Machine-learning estimates, not calculations

surrogate HSE06 predicts that substitutional Na on the Hf site as a nearest neighbour of the Ni_i defect in baddeleyite-type HfO2 (remark: shallow levels aren't counted) has a location of ε(-1/-2) above the valence band edge of 3.08 eV.
ML-estimated HSE06 gives a nearest-neighbor pair of a Be interstitial and Pd on the C site in 4H-SiC (remark: shallow levels aren't counted) a 0/-1 thermodynamic level (from VBM) of 2.75 eV.